Properties predicted by machine learning

Al6Zn4O12Te (Aea2, no. 41)
functional: ML-r²SCAN
bulk modulus under hydrostatic loading: 122 GPa

MoO5S (P21/c, no. 14)
functional: ML-r2SCAN+rVV10
SOC-corrected formation energy: -1.75 eV/atom

Ca2Sr2SbAsO (P4/mmm, no. 123)
functional: ML-r2SCAN+rVV10 and r2SCAN
mean longitudinal optical phonon energy: 28.8 meV

HfAgBa2Se5 (Cmc21, no. 36)
functional: ML-r2SCAN+rVV10
estimated band-gap energy (incl. SOC): 0.00 eV